ML-r2SCAN with HSE06 band edges predicts that an Al substitutional in Ge in P63/mmc, #194 (in the growth limit that most favours this defect) (remark: further charges may be stable) has a formation energy with the Fermi level at midgap of -0.1 eV.

an ML model of the study of a defect (r2SCAN+rVV10, against HSE06's band edges) gives a Mg-on-In substitution in In7AlSb8 in F-43m, #216 (remark: further charges may be stable) a defect formation energy for a midgap Fermi level, minimized over the allowed atomic chemical potentials of 0.3 eV.

ML-r2SCAN with HSE06 band edges gives B on Cs's site in Cs3Y(BO3)2 in P-3m1 (in the growth that favours it most) (remark: further charges may be stable) a formation energy with the Fermi level at midgap of 2.5 eV.

ML-r2SCAN+rVV10 with HSE06 band edges gives a Cs-on-Be substitution in BeZnS2 in P-4m2, #115 (in the growth limit that most favours this defect) (remark: further charges may be stable) a formation energy with the Fermi level at midgap of 4.0 eV.